Machine-learning estimates, not calculations

With ML-estimated r2SCAN+rVV10, we obtain for the Fm-3m PbSe(110)/P42/mnm TiO2(110) interface a work of separation of 0.45 J m-2. Calculations on the R-3m PdCoO2(01-15)/I4/mmm NbPd3(001) interface with ML-estimated r2SCAN+rVV10 yield a work of separation of 3.98 J m-2. With ML-estimated r2SCAN+rVV10, we obtain for the I4/mmm KrF2(112)/P-3m1 Hf2N2S(01-11) interface a work of separation of 1.38 J m-2. Calculations on the P63/mmc Ta2AlC(0001)/P63/mmc Ti3SiC2(0001) interface with ML-estimated r2SCAN+rVV10 yield a work of separation of 6.09 J m-2. With ML-estimated r2SCAN+rVV10, we obtain for the Pm-3m ScAl3(110)/F-43m CuI(100) interface (remark: this method failed a lab check: work of separation) a work of separation of 1.22 J m-2. With ML-estimated r2SCAN+rVV10, we obtain for P3121 Te(10-10) on P-1 HfZrO4(110) [baddeleyite (110)] a work of separation of 0.45 J m-2. Calculations on the P63/mmc Pt2Si3(0001)/Pn-3m Cu2O(111) interface with ML-estimated r2SCAN+rVV10 (remark: this method failed a lab check: work of separation) yield a work of separation of 1.99 J m-2. Calculations on C2/m CuAl(10-1) on Im-3m Ta(111) with ML-estimated r2SCAN+rVV10 yield a work of separation of 4.32 J m-2. Calculations on the Im-3m Nb(110)/Pmn21 Cu2HgSiS4(110) interface with ML-estimated r2SCAN+rVV10 (remark: this method failed a lab check: work of separation) yield a work of separation of 2.32 J m-2. Calculations on Rh(111) in contact with rock salt-type VN(110) with ML-estimated r2SCAN+rVV10 (remark: this method has passed no lab check, and failed one on pairs that react) yield a work of separation of 4.14 J m-2. With ML-estimated r2SCAN+rVV10, we obtain for the Fm-3m VN(100)/Pnma AlO2H(100) interface (remark: this method failed a lab check: work of separation) a work of separation of 0.67 J m-2. Calculations on the I41md NbP(001)/Pm-3m TmIn3(111) interface with ML-estimated r2SCAN+rVV10 yield a work of separation of 3.18 J m-2. Calculations on the Pnma BaH2(001)/F-43m ZnSe(111)B interface with ML-estimated r2SCAN+rVV10 yield a work of separation of 1.51 J m-2. Calculations on the Fd-3m Ti2C(100)/I4/mmm NbPd3(001) interface with ML-estimated r2SCAN+rVV10 yield a work of separation of 3.95 J m-2. Calculations on the P63mc MoN(10-10)/P-4m2 InGaP2(001) [zincblende (100)] interface with ML-estimated r2SCAN+rVV10 (remark: this method failed a lab check: work of separation) yield a work of separation of 1.41 J m-2. Calculations on the I-42d CuInS2(110)/F-43m SiGe(110) interface with ML-estimated r2SCAN+rVV10 yield a work of separation of 2 J m-2. Calculations on the P6/mmm NdGa2(10-12)/P-6m2 ZrTe(10-10) interface with ML-estimated r2SCAN+rVV10 yield a work of separation of 1.2 J m-2. Calculations on the P6/mmm YbSi2(11-20)/Pbam Ru5Si3(010) interface with ML-estimated r2SCAN+rVV10 yield a work of separation of 3.63 J m-2. Calculations on the P4/nmm PaAs2(001)/Cmcm ScGe(111) interface with ML-estimated r2SCAN+rVV10 yield a work of separation of 1.21 J m-2. Calculations on the Fm-3m ZrB12(110)/P2/c InNbO4(010) interface with ML-estimated r2SCAN+rVV10 (remark: this method failed a lab check: work of separation) yield a work of separation of 2.3 J m-2. Calculations on Fm-3m TbTe(100) on P6/mmm TaB2(10-12) with ML-estimated r2SCAN+rVV10 yield a work of separation of 1.96 J m-2. Calculations on the P42/mnm V8N(100)/Im-3m V(100) interface with ML-estimated r2SCAN+rVV10 yield a work of separation of 4.86 J m-2. With ML-estimated r2SCAN+rVV10, we obtain for the P63/mmc Ti(0001)/Pnma Sb2S3(101) interface (remark: this method failed a lab check: work of separation) a work of separation of 3.53 J m-2. Calculations on the I-42m Ag2BaGeS4(001)/Pn-3m Ag2O(100) interface with ML-estimated r2SCAN+rVV10 yield a work of separation of 1.37 J m-2. Calculations on I-4 Ni3P(100) on P63/mmc Mo2GaC(10-10) with ML-estimated r2SCAN+rVV10 yield a work of separation of 2.55 J m-2. Calculations on the C2/m NbSb2(001)/Cmc21 Y3GaO6(110) interface with ML-estimated r2SCAN+rVV10 (remark: this method failed a lab check: work of separation) yield a work of separation of 1.41 J m-2. Calculations on C2/m Ga4GeO8(20-1) on R-3m RbLaSe2(0001) with ML-estimated r2SCAN+rVV10 yield a work of separation of 0.54 J m-2. Calculations on the I-4 Cu2ZnSnS4(100)/Ibam SiS2(010) interface with ML-estimated r2SCAN+rVV10 yield a work of separation of 0.21 J m-2. With ML-estimated r2SCAN+rVV10, we obtain for I41/amd Mg2NF(001) on Pn-3m Cu2O(110) a work of separation of 1.85 J m-2. Calculations on the P4132 Mo3Al2C(110)/P4132 Nb3Al2C(110) interface with ML-estimated r2SCAN+rVV10 yield a work of separation of 5.08 J m-2. With ML-estimated r2SCAN+rVV10, we obtain for Fm-3m NiSi2(110) on I-4 ZnGa2Se4(100) (remark: this method failed a lab check: work of separation) a work of separation of 0.39 J m-2. With ML-estimated r2SCAN+rVV10, we obtain for P-3m1 La2O2Se(0001) on R-3m CsICl2(11-20) a work of separation of 0.34 J m-2.